ML-HSE06 gives the Mg1 O16 Sc8 Te1 (10-1) surface [No. 2] (from the bulk band edges) an ionization energy of 6.94 eV.

ML-r²SCAN predicts that the K1 O12 P4 Pr1 (111) surface [No. 15] (from the bulk band edges) (remark: 4f levels left out) has an ionization energy of 7.74 eV.

ML-HSE06 predicts that the Ag1 Ba2 H2 In1 P2 (001) surface [No. 53] (from the bulk band edges) has an ionization energy of 3.58 eV.

ML-HSE06 gives the Ca1 Nb2 O11 Ta2 (101) surface [No. 15] (from the bulk band edges) an ionization energy of 8.50 eV.

ML-r²SCAN predicts that the Fe1 Ge1 Se4 Tl2 (001) surface [No. 121] (from the bulk band edges) has an ionization energy of 4.30 eV.

ML-r²SCAN+rVV10 gives the Br5 Hg2 Tl1 (001) surface [No. 4] (from the bulk band edges) an ionization energy of 6.65 eV.

ML-r²SCAN predicts that the (01-12) surface of CaPtH6 [R-3m] (from the bulk band edges) has an ionization energy of 6.20 eV.

ML-r²SCAN+rVV10 predicts that the (010) surface of ZrBaF6 [P2/c] (from the bulk band edges) has an ionization energy of 9.42 eV.

ML-r²SCAN predicts that the Ba1 Ga2 Se4 (011) surface [No. 14] (from the bulk band edges) has an ionization energy of 5.62 eV.

ML-HSE06 predicts that the (001) surface of KTl2In3Se6 [C2/m] (from the bulk band edges) has an ionization energy of 3.72 eV.

ML-r²SCAN+rVV10 gives the Mg1 S1 (111) surface [No. 63] (from the bulk band edges) an ionization energy of 6.00 eV.

ML-HSE06 gives the Cl2 O1 Pt2 (112) surface [No. 141] (from the bulk band edges) an ionization energy of 6.77 eV.

ML-r²SCAN gives the Ag1 Ga1 Se4 Zn2 (001) surface [No. 121] (from the bulk band edges) an ionization energy of 5.46 eV.

ML-r²SCAN predicts that the (100) surface of BaTiO3 [Pm-3m] (from the bulk band edges) has an ionization energy of 5.15 eV.

ML-r²SCAN predicts that the Cs2 Li2 O4 Ti1 (-111) surface [No. 2] (from the bulk band edges) has an ionization energy of 4.08 eV.

ML-r²SCAN+rVV10 predicts that the Ba5 H1 P3 (0001) surface [No. 193] (from the bulk band edges) has an ionization energy of 2.17 eV.